Keep in mind that the ML-estimated Debye temperature of intermetallic SmGa2Ni is 299 kelvins.
Input parameters for the sodium cobalt bromide NaCoBr4: ML-estimated energy of formation = -1.06 eV/atom
For the model, MoCa5Cl4O22 gets an ML-estimated bulk modulus B of 33.0 gigapascals.
Table 1. Selected properties of cubic lead strontium telluride Pb0.93Sr0.07Te (space group Fm-3m). ML-estimated band gap E_g: 0.43 eV
The ML-estimated thermal conductivity of Ca2.958Co0.0003Mn0.0027Fe0.099Al1.94Si3O12 lies near 7.9 W/m·K.
Reminder to self: ML-estimated bandgap of InC4NO10 = 5.20 eV.
Ga2Ag2Se6Si: ML-estimated band gap = 2.3 eV
Ga0.1In0.9CuS2 (I-42d) — ML-estimated band gap energy: 1.67 electron volts